Surrogate-model predictions

Crystal & Case & Theory & Remark & Transition level above valence band (+5/+4) [eV] \\
\hline
ferroelectric orthorhombic hafnium oxide & pair made of Mn at an interstitial site and a substitutional F impurity at the O site & ML-HSE06 hybrid DFT & shallow levels aren't counted & 1.34 \\